Rough figures, taken from calculations and perturbed at random

Task: estimate the approximate HSE06 result for interstitial S (S(i)) diffusion in β-Ga2O3 [C2/m, No. 12] (2+ charge state).
Answer: migration barrier (along [0 1 0]) 1.09 eV

Q: What does approximate HSE06 give for the complex formed by substitutional Nb on the Hf site and a missing Hf atom in m-HfO2 (remark: Nb_Hf–v_Hf(-4) may not be converged; Nb_Hf–v_Hf can rearrange into a lower defect; v_Hf(-4) may not be converged)?
A: The binding energy (positive if they attract) (Nb_Hf(0) + v_Hf(-4) → Nb_Hf–v_Hf(-4)) is 0.35 eV.

Q: What does approximate HSE06 give for the complex formed by substitutional Cl on the O site and substitutional Zn on the Al site in corundum (Al2O3)?
A: The transition level above valence band (+1/0) is 0.64 eV.